Nb<sub>2</sub>PdGe<sub>3</sub> (No. 198); ML-DFT-r2SCAN; average elastic wave velocity v<sub>m</sub> 3.24 km s⁻¹
PrAl₁₃Zn₂Ga₄Ag (P-62m); ML-DFT-r2SCAN; average elastic wave velocity v<sub>m</sub> 2.69 km s⁻¹
GaTc₆Ir₂Pd₄Au₅ (C2/m); ML-DFT-r2SCAN; average elastic wave velocity v<sub>m</sub> 2.28 km s⁻¹
Mg<sub>2</sub>ZnAgPd<sub>2</sub> (No. 194); ML-DFT-r2SCAN; average elastic wave velocity v<sub>m</sub> 2.31 km s⁻¹